# Predictions of a model fitted to DFT for real and hypothetical materials (not simulated directly)

Q: What does ML-DFT-r2SCAN give for BaNiAl<sub>3</sub> in I4mm?
A: The ΔE<sub>f</sub> is -0.26 eV/atom.

Task: estimate the ML-DFT-r2SCAN result for KNdGeO<sub>4</sub> in P-1.
Answer: ΔE<sub>f</sub> -2.63 eV/atom